Values estimated by a neural network for possibly hypothetical materials:

Calculations on an In2Al4S9(110) slab (P-4n2, tetragonal) with ML-r2SCAN+rVV10 yield an E_vac − E_VBM of 6.36 eV.
Calculations on a RbTlS2(321) slab (I4/mcm, tetragonal) (from the bulk band edges) with ML-HSE yield an E_vac − E_VBM of 5.55 eV.
Calculations on CdSSe (Se fraction 0.5)/In0.9375Ga0.0625As0.4375P0.5625 (substrate: InAs0.75Sb0.25(001)) with ML-HSE06 with spin–orbit coupling (remark: this method failed a lab check) yield a valence band offset (CdS0.5Se0.5 relative to In0.9375Ga0.0625As0.4375P0.5625) of -0.78 eV.
With ML-r2SCAN+rVV10, we obtain for a-In10Sb8Te82 (remark: a learned potential made the glass) an elastic modulus (E) of 20.9 GPa.
With ML-r2SCAN+rVV10, we obtain for Sn(101)/WSi2N4 monolayer an unrelaxed interfacial cleavage energy of 0.29 J/m^2.
Calculations on BaPdO3 (C2/c, monoclinic) with ML-r²SCAN yield a static k value of 14.4.
Calculations on V3Pd on GaN(0001) with ML-r2SCAN with HSE06 band edges (remark: this method failed a lab check) yield an n-type Schottky barrier height of 0.39 eV.
With ML-r2SCAN+U, we obtain for NiCoIr2O6 (P2/m) an unscreened plasma frequency of 1.74 eV.